According to ML-r2SCAN, Au5In4 (C2/m) has a predicted band gap of 0.00 eV.